{"formula": "YbIn(111) deposited on LaBi(100)", "xc": "ML-r2SCAN+rVV10", "contact potential difference Φ(YbIn) − Φ(LaBi) [eV]": -0.29}